# Values estimated by a neural network for materials that may not exist

ML-r2SCAN run on FeRh4PdV2 in P4/mmm finished: imaginary dielectric function ε_2 (interband only) at 1.25 eV = 60